Rough figures, taken from calculations and perturbed at random.

In approximate r2SCAN+rVV10 with HSE06 band edges, the conduction band offset ΔE<sub>c</sub> (positive if lower in In<sub>2</sub>O<sub>3</sub>) associated with cubic In<sub>2</sub>O<sub>3</sub> (110) with a sillenite Bi<sub>12</sub>GeO<sub>20</sub> (110) overlayer is 1.89 eV.
Based on approximate HSE06, the binding energy for neutral pair from neutral constituents (positive if bound) for the V<sub>Si</sub>–P<sub>Si</sub> complex in zinc-blende SiGe (chemically ordered alloy) (remark: P_Si–v_Si can rearrange into a lower defect; P_Si(+1) can rearrange into a lower defect) is estimated at 1.3 eV.
The approximate HSE06 + spin-orbit coupling data give the change in electron barrier height (ΔΦ<sub>B</sub>,n) for sample 1 of the contact of amorphous Ni<sub>0.50</sub>Si<sub>0.50</sub> on silicon with Si replaced by B at plane 3, site 1 (4 Si neighbours) as about 0.3 eV.
For the V<sub>N</sub>–Mg<sub>B</sub> complex in h-BN (P6<sub>3</sub>/mmc), the binding energy for neutral pair from neutral constituents (positive if bound) expected from approximate HSE06 is about 6.13 eV.
This section concerns the In<sub>0.875</sub>Al<sub>0.125</sub>As<sub>0.5625</sub>P<sub>0.4375</sub>–In<sub>x</sub>Al<sub>1−x</sub>As (x = 0.375) heterointerface grown on InP(001), whose valence band offset ΔE<sub>v</sub> (positive if lower in In<sub>0.375</sub>Al<sub>0.625</sub>As) in approximate HSE06 + spin-orbit coupling is -0.22 eV.
Question: For Zn in place of Ge or Si at the interface of Si0.5Ge0.5 on Si(111) (0.65×10¹⁴ per cm²) (remark: the alloy is an ordered stand-in), what is the dopant energy at the interface relative to that in bulk Si<sub>0.5</sub>Ge<sub>0.5</sub> in approximate r2SCAN? Answer: about 0.11 eV.
When GaSe on HfNBr is treated with approximate r2SCAN+rVV10 with HSE06 band edges, the conduction band offset ΔE<sub>c</sub> (positive if lower in HfNBr) is about 0.34 eV.
